Calculated results with some random noise added

Within approximate HSE06, a Si-for-Hf substitution (Si_Hf) in hafnium dioxide (space group Pca2₁) is found to have a transition level above valence band (+1/0) of 1.11 eV. Within approximate HSE06, an Al–Si defect pair (Al_Hf–Si_Hf) in ordered Hf₀.₅Zr₀.₅O₂ (space group Pc) (ordered alloy phase) (remark: some electrons of Al_Hf–Si_Hf(-3) may be the host's own) is found to have a transition level above valence band (-1/-3) of 5.26 eV. Within approximate HSE06, a N–F defect pair (N_O–Fᵢ) in monoclinic zirconium oxide (space group P2₁/c) (remark: N_O–F_i(+3) can rearrange into a lower defect; the host may rearrange around N_O–F_i(+3); N_O–F_i(0) can rearrange into a lower defect; N_O–F_i can rearrange into a lower defect) is found to have a transition level above valence band (+3/0) of 1.55 eV. A C–Ti defect pair (C_O–Ti_Al) in alpha-aluminium oxide (space group R3̄c) was studied in approximate HSE06 (remark: C_O–Ti_Al(+4) may not be converged), where its transition level above valence band (+4/+3) equals 1.54 eV. Within approximate HSE06, a B–B defect pair (B_C–B_Si) in 3C-carborundum is found to have a transition level above valence band (0/-1) of 1.35 eV. A N–vacancy defect pair (N_O–V_O) in monoclinic gallia was studied in approximate HSE06, where its transition level above valence band (+2/+1) equals 1.44 eV. A Li–F defect pair (Li_Zn–Fᵢ) in indium gallium zinc oxide (space group P2/m) (ordered alloy phase) was studied in approximate HSE06 (remark: Li_Zn–F_i can rearrange into a lower defect), where its transition level above valence band (-1/-2) equals 1.96 eV. Within approximate HSE06, a Cd–Fe defect pair (Cd_Ga–Fe_Ga) in gallium mononitride is found to have a transition level above valence band (0/-1) of 0.79 eV.